{"compound": "Ba2NiPt4Ge3", "space_group": "P-4m2", "system": "(112) surface", "method": "ML-r²SCAN", "surface formation energy [J/m²]": 0.74}
{"compound": "CoIn5", "space_group": "I4/mcm", "method": "ML-r²SCAN", "shear modulus G [GPa]": 24.7}
{"compound": "BrInSe4Sr3", "space_group": "I4/mcm", "system": "indium antisite on the strontium site (In_Sr), at the allowed chemical potentials that minimize its formation energy", "method": "ML-r2SCAN+rVV10 with HSE06 band edges", "remark": "further charges may be stable", "energy of defect formation with the Fermi level at the gap centre [eV]": 0.86}
{"compound": "Si0.93Sc0.07O1.196N0.513 glass", "method": "ML-r²SCAN", "remark": "a learned potential made the glass", "estimated E_g including tail states [eV]": 3.30}
{"compound": "B7GaIn6", "space_group": "Pmmm", "method": "ML-r²SCAN", "plasma frequency ω_p [eV]": 6.13}
{"compound": "4H-SiC–Ca0.7Ga0.3O1.15 interface", "method": "ML-r2SCAN with hybrid band edges", "remark": "a learned potential made the glass; this method failed a lab check", "E_c(Ca0.7Ga0.3O1.15) - E_c(4H-SiC) [eV]": -0.55}
{"compound": "Ba3Lu2O6", "space_group": "I4/mmm", "system": "hydrogen at an interstitial site (H_i)", "method": "an ML model of the study of a defect (r2SCAN, against HSE06's band edges)", "remark": "further charges may be stable", "mid-gap defect formation energy in the most favourable chemical-potential limit [eV]": 0.48}
{"compound": "Dy2GaAl2", "space_group": "P4/mbm", "method": "ML-r²SCAN", "electrical resistivity at 300 K [uOhm cm]": 45.7}
{"compound": "1L-BiOI in contact with Tl(10-10)", "method": "ML-r2SCAN+rVV10", "work per unit area to rigidly separate the interface [J/m²]": 0.32}
{"compound": "P63/mmc NiSb(10-11) on I-4 Cu2ZnSnSe4(100)", "method": "ML-r2SCAN+rVV10 with HSE06 band edges", "remark": "this method failed a lab check", "electron Schottky barrier [eV]": 0.23}
{"compound": "K3La2O12V3", "space_group": "R3c", "method": "ML-G0W0 with spin-orbit coupling", "estimated E_gap [eV]": 6.15}
{"compound": "Cd6Ni3TeSe2O6", "space_group": "Cmcm", "method": "ML-r²SCAN", "plasma frequency ω_p [eV]": 1.21}
{"compound": "As4Ba2In2Sr", "space_group": "Pmmn", "method": "ML-r²SCAN", "shear modulus G [GPa]": 22.3}
{"compound": "Cr4EuFe3O12", "space_group": "Pnma", "method": "ML-r2SCAN+U+rVV10", "⟨m_h*⟩ [m_0]": 7.6}
{"compound": "(010) CoLaY2 surface", "space_group": "Pnma", "method": "ML-RPBE", "energy of oxygen adsorption with the revised Perdew–Burke–Ernzerhof (RPBE) functional [eV]": -3.12}
{"compound": "CaAl2As2", "space_group": "R-3m", "method": "ML-HSE06", "E_form [eV/atom]": -0.80}
{"compound": "Al8Ge2O15", "space_group": "C2/m", "method": "ML-r²SCAN", "estimated E_gap [eV]": 3.59}
{"compound": "amorphous (In2O3)0.198(SiO2)0.383(WO3)0.299(SnO2)0.12", "method": "ML-r2SCAN+rVV10", "remark": "a learned potential made the glass", "formation energy [eV/atom]": -2.27}
{"compound": "KTaO3/SrHf0.75Ti0.25O3 on YAl0.25Lu0.75O3(001)", "method": "an ML model of a dielectric-dependent hybrid + spin-orbit coupling", "remark": "this method failed a lab check", "E_c(SrHf0.75Ti0.25O3) - E_c(KTaO3) [eV]": 1.03}
{"compound": "Fe77Zr12B11 glass (at.%)", "method": "ML-r²SCAN", "remark": "a learned potential made the glass", "formation energy [eV/atom]": 0.04}
{"compound": "Ga2Hf7N2V", "space_group": "P42/mmc", "method": "ML-r²SCAN", "compression modulus [GPa]": 152}
{"compound": "amorphous Al0.43Ti0.36Zr0.21O0.71N0.71", "method": "ML-r2SCAN+rVV10", "remark": "a learned potential made the glass", "mass density (ρ) [g/cc]": 4.14}
{"compound": "In2Mn", "space_group": "I4/mcm", "system": "one manganese and one indium atom with their lattice sites swapped, charge: 0", "method": "ML-r²SCAN", "formation energy of a close antisite pair [eV]": 1.12}
{"compound": "B2InIr3", "space_group": "P-62m", "method": "ML-r²SCAN", "estimated E_gap [eV]": 0.00}
{"compound": "(100) C15 Rh2Y surface", "method": "ML-PBEsol", "WF [eV]": 3.75}
{"compound": "Be2N4Ta3", "space_group": "P63/mmc", "method": "ML-r²SCAN", "electrical resistivity at 300 K [uOhm cm]": 38.8}
{"compound": "AlSe4Ti2", "space_group": "C2/m", "method": "ML-r2SCAN+rVV10", "shear modulus G [GPa]": 44.1}
{"compound": "cubic KTaO3(100)/rhombohedral Bi2Te3(0001) stack", "method": "ML-r2SCAN+rVV10 with HSE06 band edges", "E_v(KTaO3) - E_v(Bi2Te3) [eV]": -0.96}
{"compound": "Ca7La3N4Pd3Pt2", "space_group": "Cmcm", "method": "ML-r²SCAN", "E_form [eV/atom]": -0.99}
{"compound": "(110) CaNi9Zn2 surface", "space_group": "P4/mbm", "method": "ML-r²SCAN", "WF [eV]": 3.81}
{"compound": "1L-PtS2 in contact with 1T-TaS2", "method": "ML-r2SCAN+rVV10", "work per unit area to rigidly separate the interface [J/m²]": 0.28}
{"compound": "(0001) Fe3Ge surface", "space_group": "P63/mmc", "method": "ML-BEEF-vdW, on RPBE's structures", "O adsorption energy (BEEF-vdW) [eV]": -0.43}